Estimated by a model fitted to DFT

Task: estimate the estimated HSE result for a defect pair of Al substituting for Si and vanadium at an interstitial site in 4H-carborundum.
Answer: binding energy (Al_Si′ + vanadium_i^{×} ⇌ (Al_Si-vanadium_i)′, positive = bound) 0.33 eV

Q: What does ML-predicted HSE06 give for the La_Hf-O_i pair in monoclinic HfO2?
A: The binding energy (positive if they attract) (La_Hf(0) + O_i(+2) → La_Hf–O_i(+2)) is 0.96 eV.

Q: What does ML-predicted HSE06 give for K on Si's site next to Sn on Si's site in α-quartz SiO2?
A: The binding energy for E_F pinned at mid-gap is 0.24 eV.

Task: estimate the estimated HSE06 result for Ga on O's site next to interstitial Cu in α-Al2O3.
Answer: energy released by the reaction Ga_O(+5) + Cu_i(+2) → Ga_O–Cu_i(+7) -2.44 eV

Task: estimate the ML-estimated HSE06 result for an extra, interstitial Ga atom paired with a Ni interstitial in β-Ga2O3.
Answer: binding energy, neutral complex from neutral partners 0.42 eV

Q: What does ML-HSE06 give for interstitial Be next to interstitial Mn in diamond cubic Si?
A: The complex binding energy for total charge +2 is 0.83 eV.